Machine-learned estimates follow: all values approximate what the named method would give, and none is a calculation or measurement. Some random noise has been added.

ML-estimated DFT-HSE06 binding energy (positive if they attract) (between neutral defects) for the Au–Cr complex (Au_Mg–Cr_i) in B1 MgO: about 6.46 eV.
In the ML-estimated DFT-HSE06 description of the ($\mathrm{Zn_{i}}$–$\mathrm{Br_{O}}$) defect complex in A-lanthanum oxide, the binding energy of the complex for neutral defects (> 0 is attractive) is 0.1 eV.
Method: ML-estimated DFT-HSE06; property: pair binding energy (neutral pair from neutral constituents, energy released on pairing); structure: a S monovacancy next to a Li interstitial defect in 2H-WS2; value: 0.9 eV.
With the ML-estimated DFT-HSE06 functional, the E_bind for neutral defects (positive if bound) for Al replacing Cd complexed with the vanadium interstitial in zinc-blende CdTe (F-43m, cubic) works out to 0.6 eV.
We report the ML-estimated DFT-HSE06 binding energy (positive if they attract) (between neutral defects) for a vacancy of O next to Ru on Zn's site in wurtzite ZnO (P63mc) as 1.3 eV.
The short answer is that the ML-estimated DFT-HSE06 binding energy (> 0 is attractive) for neutral pair from neutral constituents for the Re_Ga-Sb_N complex in wurtzite gallium mononitride (P6₃mc, no. 186) is 2.0 eV.
The ML-estimated DFT-HSE06 data give the E_bind (isolated defects minus complex) for neutral defects for a nearest-neighbor As_{Y}–Cl_{O} pair in cubic Y2O3 as 1.08 eV.
Turning to the Na–Hf complex (Na_Zn–Hf_i) in ZnO, the ML-estimated DFT-HSE06 E_bind (neutral pair from neutral constituents, positive if bound) amounts to about 3.9 eV.
For Br on N's site next to P on N's site in h-BN (P63/mmc), ML-estimated DFT-HSE06 gives the pair binding energy for neutral pair from neutral constituents (positive = bound) as about 2.5 eV.
The entry for a selenium substitutional on oxygen complexed with an iron substitutional on cerium in ceria (CeO2) (Fm-3m, #225) records the ML-estimated DFT-HSE06 pair binding energy for neutral defects (energy released on pairing) as 3.4 eV.
What does ML-estimated DFT-HSE06 give for the binding energy of the complex (> 0 is attractive) for neutral defects of an Au–Se defect pair (Au_Sc–Se_O) in cubic scandia? about 1.4 eV.
Within the ML-estimated DFT-HSE06 approximation, the association energy for neutral pair from neutral constituents (energy cost of separating the pair) for hydrogen replacing selenium neighboring vanadium replacing tungsten in 2H-tungsten(IV) selenide (P6$_{3}$/mmc, no. 194) takes the value about 0.5 eV.
For the (V_O + Pd_i) complex in monoclinic zirconium oxide (P2_1/c), we find the ML-estimated DFT-HSE06 binding energy (positive = bound) for neutral defects to be about 2.5 eV.
